Machine-learning estimates, not calculations

formula, symmetry, system, theory, remark, result
monoclinic hafnium oxide, "P2₁/c, No. 14", (Cuᵢ–Mnᵢ) defect complex, surrogate hybrid DFT (HSE06), -, binding energy of the complex (isolated defects minus complex) for Cuᵢ⁺¹ + Mnᵢ⁰ -> (Cuᵢ–Mnᵢ)⁺¹ 0.47 eV
3C-silicon carbide, "F4̄3m, No. 216", (Ge_Si–Oᵢ) defect complex, estimated hybrid DFT (HSE06), shallow levels aren't counted, (+1/0) thermodynamic transition level above the valence band edge 0.3 eV
rutile titanium dioxide, -, (As_Ti–P_O) defect complex, estimated hybrid DFT (HSE06), shallow levels aren't counted, (+4/0) thermodynamic transition level above the valence band edge 2.04 eV
alpha-gallium nitride, -, (C_Ga–Fᵢ) defect complex, estimated hybrid DFT (HSE06), -, binding energy of the complex (isolated defects minus complex) for C_Ga⁺¹ + Fᵢ⁺¹ -> (C_Ga–Fᵢ)⁺² 1.43 eV